| formula | space group | functional | Drude plasma energy ħΩ_p [eV] |
|---|---|---|---|
| CoWTe4 | Pmn2_1 | ML-r²SCAN+rVV10 | 1.89 |
| V2Co2Pd | P4/mbm | ML-r2SCAN | 2.58 |
| Ta12VSn2Ge | Cccm | ML-r2SCAN | 2.72 |
| SrLaAu | P4/nmm | ML-r2SCAN | 3.17 |